Crystal & Functional & Remark & DC dielectric constant \\
\hline
a-Ge33Se19Bi23S25 & ML-r²SCAN & a learned potential made the glass & 23.4 \\
a-As28Se44Te28 & ML-r²SCAN & a learned potential made the glass & 17.1 \\